Estimates for ideal, clean interfaces

Ru2B3(10-10) [P63/mmc] deposited on GeO2(100) [P42/mnm]
functional: surrogate r²SCAN+rVV10
remark: this method failed a lab check: work of separation
ideal work of separation (W_sep): 1.68 J m⁻²

Ir(111) [Fm-3m] deposited on In2Ge2O7(110) [C2/m]
functional: surrogate r²SCAN+rVV10
remark: this method failed a lab check: work of separation
ideal work of separation (W_sep): 1.56 J m⁻²

Ti3Al(0001) [P63/mmc] deposited on NdB6(111) [Pm-3m]
functional: surrogate r²SCAN+rVV10
ideal work of separation (W_sep): 3.76 J m⁻²

SrMnO3(110) [Pm-3m] deposited on CaF2(110) [Fm-3m]
functional: surrogate r²SCAN+rVV10
ideal work of separation (W_sep): 0.96 J m⁻²

CuAl2(110) [I4/mcm] deposited on Ta2GaC(0001) [P63/mmc]
functional: surrogate r²SCAN+rVV10
ideal work of separation (W_sep): 4.04 J m⁻²

SrNbO3(101) [Pnma] deposited on CoSn(10-10) [P6/mmm]
functional: surrogate r²SCAN+rVV10
ideal work of separation (W_sep): 2.11 J m⁻²

Sr(001) on YAlO3(100) (orthorhombic perovskite structure)
functional: surrogate r²SCAN+rVV10
remark: this method failed a lab check: a work of adhesion's change between two substrates
separation work: 0.89 J m⁻²

TbAs(100) [Fm-3m] deposited on Bi(01-12) [R-3m]
functional: surrogate r²SCAN+rVV10
ideal work of separation (W_sep): 0.66 J m⁻²

SrTl(110) [Pm-3m] deposited on NaLuS2(10-14) [R-3m]
functional: surrogate r²SCAN+rVV10
remark: this method failed a lab check: work of separation
ideal work of separation (W_sep): 0.73 J m⁻²

Be(0001)/FeB-type HfSi(210) interface
functional: surrogate r²SCAN+rVV10
remark: this method has passed no lab check, and failed one on pairs that react
separation work: 2.8 J m⁻²

Pm-3m Ba3SnO(100) on Pm-3m TiIr3(100)
functional: surrogate r²SCAN+rVV10
ideal work of separation (W_sep): 2.73 J m⁻²

PdCoO2(0001) [R-3m] deposited on ZnSnF6(01-12) [R-3]
functional: surrogate r²SCAN+rVV10
remark: this method failed a lab check: work of separation
ideal work of separation (W_sep): 1 J m⁻²

W(110) [Im-3m] deposited on CuAlTe2(103) [I-42d]
functional: surrogate r²SCAN+rVV10
remark: this method failed a lab check: work of separation
ideal work of separation (W_sep): 2.21 J m⁻²

YRh2(111) [Fd-3m] deposited on CuCl(110) [F-43m]
functional: surrogate r²SCAN+rVV10
remark: this method failed a lab check: work of separation
ideal work of separation (W_sep): 2.08 J m⁻²

Pb(111)/andalusite-type Al2SiO5(001) interface
functional: surrogate r²SCAN+rVV10
remark: this method failed a lab check: a work of adhesion's change between two substrates
separation work: 0.44 J m⁻²

Fddd BaAu2P4(001) on P42/mnm MgF2(110)
functional: surrogate r²SCAN+rVV10
ideal work of separation (W_sep): 0.5 J m⁻²

BaPd(010) [Cmcm] deposited on Zr2Ni(110) [I4/mcm]
functional: surrogate r²SCAN+rVV10
ideal work of separation (W_sep): 1.66 J m⁻²

Ti2C(111) [Fd-3m] deposited on CaIn2P2(0001) [P63/mmc]
functional: surrogate r²SCAN+rVV10
remark: this method failed a lab check: work of separation
ideal work of separation (W_sep): 3.04 J m⁻²

TmAu(110) [Pm-3m] deposited on RuP2(001) [Pnnm]
functional: surrogate r²SCAN+rVV10
remark: this method failed a lab check: work of separation
ideal work of separation (W_sep): 3.09 J m⁻²

TaN(10-10) [P-62m] deposited on YbHg(110) [Pm-3m]
functional: surrogate r²SCAN+rVV10
ideal work of separation (W_sep): 3.51 J m⁻²

Ni5Ge3(110) [C2] deposited on PtSe2(0001) [P-3m1]
functional: surrogate r²SCAN+rVV10
ideal work of separation (W_sep): 1.25 J m⁻²

Ba2SnO4(001) [I4/mmm] deposited on ScNiSb(100) [F-43m]
functional: surrogate r²SCAN+rVV10
ideal work of separation (W_sep): 1.12 J m⁻²

C2/m NbTe2(10-1) on Pnma Co2Si(100)
functional: surrogate r²SCAN+rVV10
ideal work of separation (W_sep): 2.28 J m⁻²

InSb(100) [F-43m] deposited on MgF2(100) [P42/mnm]
functional: surrogate r²SCAN+rVV10
ideal work of separation (W_sep): 0.34 J m⁻²

Pt2B(0001) [P63/mmc] deposited on TmTl(111) [Pm-3m]
functional: surrogate r²SCAN+rVV10
ideal work of separation (W_sep): 3.5 J m⁻²

HgF2(111) [Fm-3m] deposited on Mg2GeO4(110) [Fd-3m]
functional: surrogate r²SCAN+rVV10
ideal work of separation (W_sep): 2.45 J m⁻²

P3121 BiPO4(0001) on P-3m1 La2O3(0001)
functional: surrogate r²SCAN+rVV10
ideal work of separation (W_sep): 1.01 J m⁻²

CaZnF4(101) [I41/a] deposited on BiO2(001) [C2/c]
functional: surrogate r²SCAN+rVV10
ideal work of separation (W_sep): 0.89 J m⁻²

Al(110) [Fm-3m] deposited on Pd7Se2(001) [P21/c]
functional: surrogate r²SCAN+rVV10
ideal work of separation (W_sep): 3.9 J m⁻²

W2B(001) [I4/mcm] deposited on CaZrO3(010) [Pnma]
functional: surrogate r²SCAN+rVV10
remark: this method failed a lab check: work of separation
ideal work of separation (W_sep): 3.17 J m⁻²

CuI(110) [F-43m] deposited on SrY2O4(001) [Pnma]
functional: surrogate r²SCAN+rVV10
ideal work of separation (W_sep): 0.57 J m⁻²

Cmcm SrSn(001) on P-3m1 Zr5Te6(10-11)
functional: surrogate r²SCAN+rVV10
ideal work of separation (W_sep): 0.75 J m⁻²